Calculated results with some random noise added

m-HfO₂, (S(O) + W(Hf)) complex; approximate HSE06 (remark: a level of S_O–W_Hf may be missing); pairing energy for S(O)× + W(Hf)′ → (S(O)-W(Hf))′ (> 0 is attractive): 0.62 eV
Ga1 N1, (As(N) + Ca(Ga)) complex; approximate HSE06 (remark: As_N–Ca_Ga can rearrange into a lower defect); pairing energy for Fermi energy at the conduction band edge (> 0 is attractive): -0.73 eV
α-Al₂O₃, (Ti(Al) + Y(Al)) complex; approximate HSE06; pairing energy for Fermi energy at the valence band edge (> 0 is attractive): 0.17 eV
β-Ga₂O₃ (space group C2/m, No. 12), (C(O) + Gaᵢ) complex; approximate HSE06; pairing energy for C(O)× + Gaᵢ••• → (C(O)-Gaᵢ)••• (> 0 is attractive): 0.63 eV